Surrogate-model predictions

Within estimated HSE06 hybrid DFT, Ga on Si's site next to Sn on Si's site in 3C-SiC (F-43m) (remark: shallow levels aren't counted) is found to have a (0/1-) CTL above the VBM of 0.31 eV.

The Sn-Cd pair (SnHf–CdHf) in m-hafnium oxide was studied in ML-HSE06 hybrid DFT (remark: shallow levels aren't counted), where its (1+/0) CTL above the VBM equals 0.38 eV.